{"compound": "Ba3CaPtO6", "space_group": "R-3c", "method": "ML-r²SCAN", "bulk modulus K [GPa]": 101}
{"compound": "ScZrN2", "space_group": "#166", "method": "ML-r²SCAN", "remark": "without LO-TO splitting", "highest phonon wavenumber at q = 0 (without LO–TO splitting) [1/cm]": 578}
{"compound": "La2Mn2O3Se2", "space_group": "#139", "method": "ML-r²SCANh", "remark": "without LO-TO splitting", "highest phonon wavenumber at q = 0 (without LO–TO splitting) [1/cm]": 476}
{"compound": "HfSnF6", "space_group": "P2/c", "method": "ML-r²SCAN+rVV10", "m_e* [m₀]": 1.18}
{"compound": "MnGaZn6", "space_group": "#187", "method": "ML-r²SCAN", "shear modulus [GPa]": 38.5}
{"compound": "Tl5TiNbWO15", "space_group": "#9", "method": "ML-r²SCAN", "predicted VBM–CBM gap [eV]": 1.00}
{"compound": "Fm-3m SnF3(111) on top of P4/nmm Ba2OTe(001)", "method": "ML-r²SCAN+rVV10 with HSE06 band edges", "valence-band offset (SnF3 minus Ba2OTe) [eV]": -2.18}
{"compound": "Ba2Sb2O7", "space_group": "#63", "method": "ML-HSE06", "optical dielectric constant": 3.67}
{"compound": "junction between β-Sc2O3 and β-AlGaO3 grown on β-Ga2O3(010)", "method": "an ML model of a dielectric-dependent hybrid with spin–orbit coupling", "remark": "this method failed a lab check", "conduction-band offset (β-AlGaO3 minus β-Sc2O3) [eV]": -0.25}
{"compound": "amorphous SiO2/HfO2 interface modified by an oxide layer of 75 at.% Dy and 25 at.% Tm on a cation basis", "method": "ML-r²SCAN", "remark": "a learned potential made the glass; this method failed a lab check; the HfO2 is largely crystalline", "ΔV_th [V]": -0.350}
{"compound": "Ir(111)/BaO(001) stack", "method": "ML-r²SCAN+rVV10", "remark": "this method failed a lab check", "work of separation (WoS) [J/m²]": 1.04}
{"compound": "glassy 80.8Nb2O5·11.5La2O3·7.7TiO2", "method": "ML-r²SCAN with HSE06's shift", "remark": "a learned potential made the glass; this method failed a lab check", "predicted Tauc bandgap E_g [eV]": 4.22}